Machine-learning estimates, not calculations

β-Ga2O3 (C2/m), Mo on Ga's site next to Sn on Ga's site
functional: estimated HSE06
complex binding energy for (Mo_Ga–Sn_Ga)⁺² formed from Mo_Ga⁺¹ + Sn_Ga⁺¹ (positive means attraction): -0.37 eV